Estimated by a model fitted to DFT

Pd atom at an interstitial site carrying total charge 0 in ZnS (zinc-blende) was studied in ML-predicted HSE06, where its migration barrier equals 0.59 eV.
Within surrogate HSE06, a nearest-neighbor pair of Zn at a Ti site and P on the Ti site in anatase TiO2 (remark: shallow levels aren't counted) is found to have a transition level above valence band (+1/-1) of 1.16 eV.
C on S's site next to Hf on Mo's site in 2H-MoS2 (space group P63/mmc) was studied in ML-HSE06 (remark: shallow levels aren't counted), where its -1/-2 charge-state transition energy above the VBM equals 0.88 eV.
The nearest-neighbour pair of a single Sn atom replacing In and the Hf-on-In substitution in bixbyite In2O3 was studied in ML-predicted HSE06, where its binding energy when E_F lies at the host's own trapped hole's level equals -0.34 eV.
K in place of one Hf atom next to interstitial K in Hf0.5Zr0.5O2 in hafnia's polar orthorhombic form, with Hf and Zr in alternate (001) planes was studied in ML-estimated HSE06 (remark: shallow levels aren't counted), where its position of the +2/+1 level above the VBM equals 0.86 eV.
Within ML-predicted r2SCAN, Ba on interstitial sites in charge state +2 in diamond is found to have an activation energy for migration of 2.96 eV.
An interstitial H atom directly beside a single Lu atom replacing C in 4H-SiC was studied in estimated HSE06 (remark: shallow levels aren't counted), where its location of ε(-1/-2) above the valence band edge equals 3.11 eV.
Within estimated HSE06, substitutional Zn on the In site immediately neighbouring the Br-on-As substitution in In0.5Ga0.5As, with In and Ga in alternate (001) planes (the real alloy is mostly random) is found to have a binding energy evaluated at the valence band's top of 0.75 eV.
Within surrogate HSE06, a nearest-neighbor pair of a Be_i interstitial and strontium at a hafnium site in monoclinic HfO2 (space group P21/c) is found to have a fixed-charge binding energy (q = +2) of 0.35 eV.
A complex of Ta on the Ga site and a vacancy on the Ga site in wurtzite GaN (space group P63mc) was studied in surrogate HSE06, where its binding energy (positive if they attract) (Fermi level at mid-gap) equals 2.56 eV.
Within ML-HSE06, the Ag_Al-Zr_Al complex in rhombohedral LaAlO3 is found to have a binding energy (positive if they attract) (between neutral defects) of 4.67 eV.
A vacancy on the F site beside Ta in place of one Ca atom in alpha-CaF2 was studied in ML-estimated HSE06, where its pair binding energy (Ta_Ca(+1) + v_F(+1) → Ta_Ca–v_F(+2)) equals -0.21 eV.
Within surrogate r2SCAN, interstitially diffusing Pd, q = +2 in ZrSiO4 (space group I41/amd) (zircon-type) is found to have a migration barrier of 0.79 eV.
Within ML-predicted HSE06, vacancy-mediated As_Te (V_Te partner) with charge +1 in ZnTe (space group F-43m) (zinc-blende) is found to have a diffusion barrier of 1.6 eV.
Within ML-predicted HSE06, a vacant O site beside Sc substituting for Si in HfSiO4 (space group I41/amd) is found to have a binding energy (positive if they attract) (Sc_Si(-1) + v_O(+2) → Sc_Si–v_O(+1)) of 1.9 eV.
Interstitial P in the -1 charge state in SrTiO3 (space group I4/mcm) (tetragonal) was studied in estimated r2SCAN, where its kinetic barrier to long-range diffusion equals 1.19 eV.
Within ML-HSE06, a B_In substitution next to an Y_In substitution in zinc-blende InP is found to have a binding energy of the complex formed via B_In(0) + Y_In(0) → B_In–Y_In(0) of 0.12 eV.
Vacancy-assisted Y on B sites (with V_B) [-1] in BAs (space group F-43m) (zinc-blende) was studied in surrogate r2SCAN, where its rate-limiting migration barrier equals 3.84 eV.
Be on Al's site next to interstitial N in wurtzite AlN (space group P63mc) was studied in estimated HSE06, where its E_B (neutral) equals 2.89 eV.
Within surrogate r2SCAN, interstitial As with charge +1 in quartz-type GeO2 is found to have an energy barrier for diffusion (excluding formation) of 0.98 eV.
The first-neighbour pair formed by a single O interstitial and the Ni_Ga substitutional defect in β-Ga2O3 was studied in surrogate HSE06, where its reaction energy gain for Ni_Ga(+1) + O_i(+1) → Ni_Ga–O_i(+2) equals 0.15 eV.
A C_O substitution paired with substitutional phosphorus on the cerium sublattice in ceria (CeO2) (space group Fm-3m) was studied in ML-estimated HSE06 (remark: shallow levels aren't counted), where its transition level above valence band (+7/+5) equals 1.43 eV.
Br migration by the interstitial mechanism in Sc2O3 (space group Ia-3) (bixbyite, charge +1) was studied in ML-predicted r2SCAN, where its migration barrier equals 1.54 eV.
The nearest-neighbour pair of the V_O defect and one S atom in place of a host N atom in orthorhombic Si2N2O was studied in ML-predicted HSE06 (remark: shallow levels aren't counted), where its transition level above valence band (+3/+1) equals 0.57 eV.